Rough figures, taken from calculations and perturbed at random

approximate HSE06 predicts that Mg on Hf's site next to S on O's site in monoclinic HfO2 has a complex binding energy, Mg_Hf(-2) + S_O(0) → Mg_Hf–S_O(-2) of 1.12 eV.